ML estimates for materials that may not exist

[ML-r2SCAN] magnesium nickel arsenide (MgNi2As2) in I4/mmm: bulk elastic modulus = 106 GPa
[ML-r2SCAN] GaLa2Li3O6 in P-1: bulk elastic modulus = 99 GPa
[ML-r2SCAN] CaMn9Co8Al18 in C2/m: bulk elastic modulus = 114 GPa
[ML-r2SCAN] IrPNi in Fdd2: bulk elastic modulus = 237 GPa